Surrogate-model predictions for known or invented materials (not first-principles results)

ML-r2SCAN gives the (20-1) surface of NaAsP2O8 [C2/m] (from the bulk band edges) an IP of 8.8 eV.
ML-HSE06 predicts that the (101) RbTa(PO4)2 surface [C2/m] (from the bulk band edges) has an IP of 9.0 eV.
ML-r²SCAN+rVV10 gives the (010) surface of K2FeSe2 [Ibam] (from the bulk band edges) an IP of 2.9 eV.
ML-HSE06 gives the (001) surface plane of silver aluminum fluoride (Ag2AlF5) [Cmcm] (from the bulk band edges) an IP of 7.5 eV.
ML-HSE06 gives the (10-17) surface of Na4BaP2 [R-3] (from the bulk band edges) an IP of 2.8 eV.
ML-r²SCAN+rVV10 predicts that the (010) C2H7CeO8S surface [P-1] (from the bulk band edges) has an IP of 4.6 eV.
ML-r²SCAN+rVV10 predicts that the (011) Na(NH3)2NH2 surface [C222_1] (from the bulk band edges) has an IP of 4.3 eV.
ML-r2SCAN predicts that the (20-1) Dy2Te4O11 surface [C2/c] (from the bulk band edges) (remark: 4f levels left out) has an IP of 6.3 eV.
ML-r²SCAN+rVV10 predicts that the (10-1) NaH2MoO4·H2O surface [P2_1/m] (from the bulk band edges) has an IP of 5.3 eV.
ML-HSE06 gives the (01-1) C5H10N10O2 surface [P-1] (from the bulk band edges) an IP of 6.8 eV.
ML-HSE06 predicts that the (0001) surface plane of aluminum tungsten oxide (AlWO3) [P-31m] (from the bulk band edges) has an IP of 5.3 eV.
ML-HSE06 predicts that the (10-11) surface of AgRuO3 [R-3] (from the bulk band edges) has an IP of 6.6 eV.
ML-HSE06 predicts that the (01-1) C4H8BF4N5 surface [P-1] (from the bulk band edges) has an IP of 7.4 eV.
ML-r²SCAN+U predicts that the (110) schafarzikite-type MnSb2O4 surface (from the bulk band edges) has an IP of 5.6 eV.
ML-HSE06 predicts that the (101) surface plane of barium indium niobium nitride (BaInNb2N5) [Pnma] (from the bulk band edges) has an IP of 4.6 eV.
ML-r2SCAN gives the (20-1) surface plane of barium indium oxide (Ba8In8O19) [Cm] (from the bulk band edges) an IP of 4.0 eV.
ML-r²SCAN+rVV10 gives the (102) surface plane of cadmium aluminum telluride (CdAl2Te4) [I-42m] (from the bulk band edges) an IP of 5.7 eV.
ML-r²SCAN+rVV10 predicts that the (110) surface of Ga2SnTe [I-42d] (from the bulk band edges) has an IP of 4.6 eV.
ML-r2SCAN predicts that the (001) surface plane of copper cadmium indium sulfide (CuCd2InS4) [I-42m] (from the bulk band edges) has an IP of 4.8 eV.
ML-HSE06 gives the (210) CsReOF6 surface [P4_332] (from the bulk band edges) an IP of 10.1 eV.
ML-HSE06 gives the (010) Al2GeS5 surface [Cmcm] (from the bulk band edges) an IP of 7.1 eV.
ML-HSE06 predicts that the (110) surface plane of rubidium cadmium fluoride (RbCdF3) [Pm-3m] (from the bulk band edges) has an IP of 8.7 eV.
ML-HSE06 predicts that the (010) surface of MnGeO4 [P2/c] (from the bulk band edges) has an IP of 8.9 eV.
ML-HSE06 predicts that the (0001) surface plane of potassium sodium tungsten fluoride (KNaWF6) [P-31c] (from the bulk band edges) has an IP of 4.7 eV.